Properties predicted by machine learning for possibly hypothetical materials (not first-principles results).

ML-r2SCAN+rVV10 run on glassy Hf0.64La0.3Ta0.06O1.88 (remark: a learned potential made the glass) finished: formation energy = -3.73 eV/atom
ML-r2SCAN run on melt-quenched amorphous Co0.7P0.22Y0.08 (remark: a learned potential made the glass) finished: formation energy = -0.28 eV/atom